According to ML-r2SCAN, Mg2CdCrN4 [I-42m] has a centre of the most intense infrared absorption band of 697 cm^-1.

According to ML-r2SCAN, Th2N2Se [I4/mmm] has a centre of the most intense infrared absorption band of 363 cm^-1.

According to ML-r2SCAN, NaAg2NbS4 [Ama2] has a centre of the most intense infrared absorption band of 400 cm^-1.

According to ML-r2SCAN, CsCa2(BO3)F2 [R32] has a centre of the most intense infrared absorption band of 1249 cm^-1.

According to ML-r2SCAN, Lu2Ga3FeCo2O12 [C2/m] has a centre of the most intense infrared absorption band of 451 cm^-1.

At the ML-r2SCAN level, Li2BiScO6 [P2_1/c] shows a centre of the most intense infrared absorption band of 438 cm^-1.

At the ML-PBEsol+U level, nickel metasilicate (NiSiO3) [R-3] shows a centre of the most intense infrared absorption band of 629 cm^-1.

At the ML-r2SCAN+U and HSE06 level, SrNi2F6 [P-31m] shows a centre of the most intense infrared absorption band of 370 cm^-1.

At the ML-r2SCAN level, La3AsSe3 [C2/m] shows a centre of the most intense infrared absorption band of 133 cm^-1.

According to ML-r2SCAN and HSE06, Y3CoO7 [C222_1] has a centre of the most intense infrared absorption band of 408 cm^-1.

At the ML-r2SCAN+U and HSE06 level, Ca2HfGeO8 [Pnma] shows a centre of the most intense infrared absorption band of 460 cm^-1.

According to ML-r2SCAN+U and HSE06, Sr2MnTc2O7 [Amm2] has a centre of the most intense infrared absorption band of 533 cm^-1.